VTa4Re5(111) surface (C2/m, monoclinic); ML-r²SCAN; specific surface energy 3.6 J/m^2